Estimates for ideal, clean interfaces

According to ML-r2SCAN+rVV10, Pm-3m PrHg(110) on Ibam SiS2(100) (remark: this method failed a lab check: work of separation) has an ideal work of separation (W_sep) of 0.9 J m-2.
At the ML-r2SCAN+rVV10 level, R-3m As (0001)/Cc Cu2SiSe3 (010) (remark: this method failed a lab check: work of separation) shows an ideal work of separation (W_sep) of 0.3 J m-2.
At the ML-r2SCAN+rVV10 level, Pm-3m PrCd(100) on P63/mcm Zr5Al3C(10-10) shows an ideal work of separation (W_sep) of 2.4 J m-2.
According to ML-r2SCAN+rVV10, P6/mmm ThIr5 (10-10)/Im-3m Na (110) has an ideal work of separation (W_sep) of 2.1 J m-2.
According to ML-r2SCAN+rVV10, Pbcn Mo2C (010)/I-42d CdGeAs2 (110) (remark: this method failed a lab check: work of separation) has an ideal work of separation (W_sep) of 2.5 J m-2.
According to ML-r2SCAN+rVV10, P6/mmm YCo5 (10-10)/I4/mmm NbGa3 (101) has an ideal work of separation (W_sep) of 4 J m-2.
At the ML-r2SCAN+rVV10 level, P4/mmm CuAu(110) on Cmcm BaCu4S3(011) (remark: this method failed a lab check: work of separation) shows an ideal work of separation (W_sep) of 1.4 J m-2.
At the ML-r2SCAN+rVV10 level, Fddd TiSi2(111) on Fm-3m PtSn2(110) shows an ideal work of separation (W_sep) of 1.5 J m-2.
According to ML-r2SCAN+rVV10, Fm-3m Co2MnSi(110) on Pbcn AlTaO4(010) (remark: this method failed a lab check: work of separation) has an ideal work of separation (W_sep) of 1 J m-2.
According to ML-r2SCAN+rVV10, Im-3m Fe (110)/I41/amd ThCl4 (001) (remark: this method failed a lab check: work of separation) has an ideal work of separation (W_sep) of 0.8 J m-2.
According to ML-r2SCAN+rVV10, P63/mmc WB2(10-12) on I41/amd YPO4(110) (remark: this method failed a lab check: work of separation) has an ideal work of separation (W_sep) of 0.9 J m-2.
At the ML-r2SCAN+rVV10 level, Pm-3m HfRu (110)/Fm-3m NbN (100) shows an ideal work of separation (W_sep) of 3.2 J m-2.